Machine-learning estimates, not calculations

{"formula": "Pm-3m RuAl(100) on P63/mmc Ho(10-11)", "xc": "ML-estimated r2SCAN+rVV10", "work of separation W_sep [J/m²]": 4.7}
{"formula": "R-3m Bi3Se4(0001) on P63mc CdS(11-20)", "xc": "ML-estimated r2SCAN+rVV10", "remark": "this method failed a lab check: work of separation", "work of separation W_sep [J/m²]": 0.2}
{"formula": "I4/mmm WSi2(101) on P-6m2 NbN(10-10)", "xc": "ML-estimated r2SCAN+rVV10", "work of separation W_sep [J/m²]": 2.5}
{"formula": "Ta2Te3(20-1) with a Ta5B6(010) overlayer", "xc": "ML-estimated r2SCAN+rVV10", "work of separation W_sep [J/m²]": 1}
{"formula": "Pnma Cr3C2(001) on Fm-3m SrF2(110)", "xc": "ML-estimated r2SCAN+rVV10", "remark": "this method failed a lab check: work of separation", "work of separation W_sep [J/m²]": 0.7}
{"formula": "Cr(100) with an YbHg(110) overlayer", "xc": "ML-estimated r2SCAN+rVV10", "work of separation W_sep [J/m²]": 1.9}
{"formula": "Ac(111) with a ScTe(10-13) overlayer", "xc": "ML-estimated r2SCAN+rVV10", "work of separation W_sep [J/m²]": 1.4}
{"formula": "BaF2(111) with a Nb3Pt(100) overlayer", "xc": "ML-estimated r2SCAN+rVV10", "remark": "this method failed a lab check: work of separation", "work of separation W_sep [J/m²]": 1}
{"formula": "BiCuS2(001) with a SrSi6N8(110) overlayer", "xc": "ML-estimated r2SCAN+rVV10", "work of separation W_sep [J/m²]": 1.4}
{"formula": "β-Co(110) with a ZrB12(110) overlayer", "xc": "ML-estimated r2SCAN+rVV10", "work of separation W_sep [J/m²]": 5.2}
{"formula": "I4/m Ti4O5(100) on F-43m SiC(100)", "xc": "ML-estimated r2SCAN+rVV10", "remark": "this method failed a lab check: work of separation", "work of separation W_sep [J/m²]": 4.2}
{"formula": "Sr3SnO(110) with an In(101) overlayer", "xc": "ML-estimated r2SCAN+rVV10", "work of separation W_sep [J/m²]": 1.2}
{"formula": "Sr(001)–Si-ended Mo5Si3(110) (W5Si3 structure) interface", "xc": "ML-estimated r2SCAN+rVV10", "remark": "this method has passed no lab check, and failed one on pairs that react", "work of separation W_sep [J/m²]": 1.7}
{"formula": "TlI(001) with a rock-salt NbN(100) overlayer", "xc": "ML-estimated r2SCAN+rVV10", "remark": "this method failed a lab check: work of separation", "work of separation W_sep [J/m²]": 0.7}
{"formula": "Ga3PO7(11-20) with a t-HfO2(001) overlayer", "xc": "ML-estimated r2SCAN+rVV10", "work of separation W_sep [J/m²]": 1.8}
{"formula": "TaTe4(100) with a Pt3Te4(0001) overlayer", "xc": "ML-estimated r2SCAN+rVV10", "work of separation W_sep [J/m²]": 0.4}